Surrogate-model predictions

Cu(100) [Fm-3m]/LaZn(100) [Pm-3m] was studied in surrogate r²SCAN+rVV10, where its work of separation equals 3 J/m^2.

Within surrogate r²SCAN+rVV10, RuAl(100) [Pm-3m]/LuVO4(110) [I4_1/amd] (remark: this method failed a lab check: work of separation) is found to have a work of separation of 1.7 J/m^2.

R-3m PdCoO2(01-12) on Pm-3m FeRh(100) was studied in surrogate r²SCAN+rVV10, where its work of separation equals 3.5 J/m^2.

Fm-3m Au(110) on Fd-3m CoAl2O4(100) was studied in surrogate r²SCAN+rVV10 (remark: this method failed a lab check: work of separation), where its work of separation equals 1.2 J/m^2.

Within surrogate r²SCAN+rVV10, RbGeI3(110) [Pm-3m]/RbErO2(0001) [R-3m] is found to have a work of separation of 0.3 J/m^2.

Within surrogate r²SCAN+rVV10, WSi2(001) [I4/mmm]/SiC(110) [F-43m] (remark: this method failed a lab check: work of separation) is found to have a work of separation of 3.3 J/m^2.

Within surrogate r²SCAN+rVV10, LuRh2(111) [Fd-3m]/KF(100) [Fm-3m] (remark: this method failed a lab check: work of separation) is found to have a work of separation of 1 J/m^2.

P-6m2 MoC(10-10) on P213 FeSi(110) was studied in surrogate r²SCAN+rVV10 (remark: this method failed a lab check: work of separation), where its work of separation equals 4.1 J/m^2.

Within surrogate r²SCAN+rVV10, P6/mmm YCu5(10-10) on P-6m2 MoC(11-20) is found to have a work of separation of 3.6 J/m^2.

Within surrogate r²SCAN+rVV10, R32 Ni3S2(21-31) on Pnnm CaBr2(010) (remark: this method failed a lab check: work of separation) is found to have a work of separation of 0.3 J/m^2.

TiN(001) deposited on N-terminated antiperovskite-structured Ti3AlN(111) was studied in surrogate r²SCAN+rVV10 (remark: this method has passed no lab check, and failed one on pairs that react), where its work of separation equals 2.1 J/m^2.

Within surrogate r²SCAN+rVV10, MoO2(100) [P4_2/mnm]/Pb2O3(100) [P2_1/c] (remark: this method failed a lab check: work of separation) is found to have a work of separation of 0.4 J/m^2.

I4/mmm Y2BiO2(001) on Fm-3m Au(110) was studied in surrogate r²SCAN+rVV10, where its work of separation equals 3 J/m^2.

Within surrogate r²SCAN+rVV10, InBi(001) [P4/nmm]/Cu2ZnGeSe4(001) [I-42m] (remark: this method failed a lab check: work of separation) is found to have a work of separation of 0.4 J/m^2.

Fd-3m LuIr2(111) on R-3m B6O(0001) was studied in surrogate r²SCAN+rVV10 (remark: this method failed a lab check: work of separation), where its work of separation equals 4.8 J/m^2.

IrO2(100) [P4_2/mnm]/Pd2Si(10-10) [P-62m] was studied in surrogate r²SCAN+rVV10, where its work of separation equals 2.8 J/m^2.

Within surrogate r²SCAN+rVV10, Li2O(111) [Fm-3m]/BaF2(111) [Fm-3m] is found to have a work of separation of 0.3 J/m^2.

Ga(100) [Cmce]/GaSb(111)A [F-43m] was studied in surrogate r²SCAN+rVV10 (remark: this method failed a lab check: work of separation), where its work of separation equals 1.2 J/m^2.

BeO(11-20) [P6_3mc]/BaSnF6(11-20) [R-3] was studied in surrogate r²SCAN+rVV10, where its work of separation equals 0.6 J/m^2.

Within surrogate r²SCAN+rVV10, Pd4S(100) [P-42_1c]/Ta2Se(001) [P4/nmm] is found to have a work of separation of 1.4 J/m^2.

LaCd(100) [Pm-3m]/TaN(100) [Fm-3m] was studied in surrogate r²SCAN+rVV10, where its work of separation equals 1.9 J/m^2.

Within surrogate r²SCAN+rVV10, Sc(0001) deposited on rhenium trioxide-structured ReO3(110) (remark: this method has passed no lab check, and failed one on pairs that react) is found to have a work of separation of 4.1 J/m^2.

Within surrogate r²SCAN+rVV10, Ru2Si(010) [Pnma]/YH2(110) [Fm-3m] is found to have a work of separation of 2.4 J/m^2.

ZrRu(100) [Pm-3m]/ZrB2(11-20) [P6/mmm] was studied in surrogate r²SCAN+rVV10, where its work of separation equals 4.7 J/m^2.